According to ML-r2SCAN+U+rVV10 shifted to the HSE06 gap, FrNiBr₃ (space group P6₃/mmc) has a n (E ∥ c, λ = 589 nm) of 2.0.
At the ML-r2SCAN+U shifted to the HSE06 gap level, PdHfAsO₆ (space group P4₂nm) shows a n (E ∥ c, λ = 589 nm) of 2.6.
At the ML-r2SCAN shifted to the HSE06 gap level, Sr₃GeP₄ (space group Pnma) shows a n (E ∥ c, λ = 589 nm) of 3.7.
According to ML-r2SCAN shifted to the HSE06 gap + spin-orbit coupling, scandium(III) telluride (space group P3̄1c) has a n (E ∥ c, λ = 589 nm) of 3.9.
At the ML-r2SCAN+rVV10 shifted to the HSE06 gap level, Na₃BaCa₂Sb₂As (space group Amm2) shows a n (E ∥ c, λ = 589 nm) of 3.7.
According to ML-r2SCAN shifted to the HSE06 gap, RbLiCd₂O₃ (space group P4₂/mnm) has a n (E ∥ c, λ = 589 nm) of 2.0.
At the ML-r2SCAN shifted to the HSE06 gap level, AgTaWO6 (space group P-31c) shows a n (E ∥ c, λ = 589 nm) of 2.2.
At the ML-r2SCAN+U+rVV10 shifted to the HSE06 gap level, Tl2GaCl4F2 (space group I4/mmm) shows a n (E ∥ c, λ = 589 nm) of 1.9.
At the ML-r2SCAN shifted to the HSE06 gap level, TiReO₄ (space group I4₁md) shows a n (E ∥ c, λ = 589 nm) of 3.7.
According to ML-r2SCAN+rVV10 shifted to the HSE06 gap, Cs₂ZrPoS₅ (space group Cmcm) has a n (E ∥ c, λ = 589 nm) of 3.0.
According to ML-r2SCAN shifted to the HSE06 gap + spin-orbit coupling, Na₂HgSe₂ (space group Ibam) has a n (E ∥ c, λ = 589 nm) of 2.9.
According to ML-r2SCAN shifted to the HSE06 gap, lithium hexafluoroantimonate (space group P3̄1c) has a n (E ∥ c, λ = 589 nm) of 1.4.
At the ML-r2SCAN shifted to the HSE06 gap level, 1:2 ordered perovskite barium magnesium tantalate shows a n (E ∥ c, λ = 589 nm) of 2.1.
At the ML-r2SCAN+rVV10 shifted to the HSE06 gap level, Fr2CuBr7 (space group I4/mmm) shows a n (E ∥ c, λ = 589 nm) of 2.1.
According to ML-r2SCAN+rVV10 shifted to the HSE06 gap, Sr3AcSb2N (space group Immm) has a n (E ∥ c, λ = 589 nm) of 3.4.
According to ML-r2SCAN shifted to the HSE06 gap, silver indium oxide (space group P6₃/mmc) has a n (E ∥ c, λ = 589 nm) of 2.2.
According to ML-r2SCAN+rVV10 shifted to the HSE06 gap, Rb2AuSbS4 (space group Pbcm) has a n (E ∥ c, λ = 589 nm) of 2.4.
At the ML-r2SCAN+rVV10 shifted to the HSE06 gap level, C₂₄H₂₀N₂O₁₀ (space group P1) shows a n (E ∥ c, λ = 589 nm) of 1.8.
At the ML-r2SCAN shifted to the HSE06 gap level, RbSiH₅ (space group Pca2₁) shows a n (E ∥ c, λ = 589 nm) of 1.8.
At the ML-r2SCAN shifted to the HSE06 gap level, silver bifluoride (space group Pnnm) shows a n (E ∥ c, λ = 589 nm) of 1.6.
At the ML-r2SCAN+U+rVV10 shifted to the HSE06 gap level, Tl₂VCl₄Sr₂ (space group I4/mmm) shows a n (E ∥ c, λ = 589 nm) of 2.2.
At the ML-r2SCAN+rVV10 shifted to the HSE06 gap level, RbKCa₂As₂ (space group P4mm) shows a n (E ∥ c, λ = 589 nm) of 2.7.
At the ML-r2SCAN+rVV10 shifted to the HSE06 gap level, LiYZrSe4 (space group Imma) shows a n (E ∥ c, λ = 589 nm) of 3.0.
At the ML-r2SCAN shifted to the HSE06 gap level, SrCaAl₄O₈ (space group Cc) shows a n (E ∥ c, λ = 589 nm) of 1.7.
At the ML-r2SCAN+U shifted to the HSE06 gap level, ZnSrNi₄V₄O₁₆ (space group I4̄c2) shows a n (E ∥ c, λ = 589 nm) of 2.2.
According to ML-r2SCAN shifted to the HSE06 gap, Rb₃CaCd₂F₉ (space group P3̄m1) has a n (E ∥ c, λ = 589 nm) of 1.5.
According to ML-r2SCAN+rVV10 shifted to the HSE06 gap, Li₃SbSe₄ (space group Pna2₁) has a n (E ∥ c, λ = 589 nm) of 2.5.
At the ML-r2SCAN+U+rVV10 shifted to the HSE06 gap level, Cs3WCl7 (space group P4/mbm) shows a n (E ∥ c, λ = 589 nm) of 1.9.
According to ML-r2SCAN shifted to the HSE06 gap, Rb₂Mo₃O₉(TeO₃) (space group P31c) has a n (E ∥ c, λ = 589 nm) of 2.1.
According to ML-r2SCAN shifted to the HSE06 gap, M'-type thulium tantalate has a n (E ∥ c, λ = 589 nm) of 2.1.
According to ML-r2SCAN+rVV10 shifted to the HSE06 gap, La₃AuSiSe₇ (space group P6₃) has a n (E ∥ c, λ = 589 nm) of 3.0.
At the ML-r2SCAN+rVV10 shifted to the HSE06 gap level, Sr2CaI3F3 (space group I222) shows a n (E ∥ c, λ = 589 nm) of 1.9.